# ML estimates for known or invented materials (not simulated directly)

We ran ML-PBEsol on NbTiMn4 (space group F-43m) and found that its min(E_non-FM) − E_FM is 3 meV per magnetic atom.